Estimates for ideal, clean interfaces

formula & theory & remark & work of separation [J m⁻²] \\
\hline
Immm V$_{3}$B$_{4}$(001)/Pm$\bar{3}$m Ni$_{3}$Ge(111) stack & estimated r2SCAN+rVV10 & - & 4.33 \\
Fd$\bar{3}$m LaRu$_{2}$(100)/Fd$\bar{3}$m dititanium carbide (100) stack & estimated r2SCAN+rVV10 & - & 3.56 \\
P6$_{2}$22 tantalum digermanide (10$\bar{1}$0)/I$\bar{4}$2d cadmium silicon arsenide (110) stack & estimated r2SCAN+rVV10 & this method failed a lab check: work of separation & 1.53 \\
R$\bar{3}$m RbLuS$_{2}$(10$\bar{1}$4)/I4/mmm praseodymium oxytelluride (103) stack & estimated r2SCAN+rVV10 & - & 0.99 \\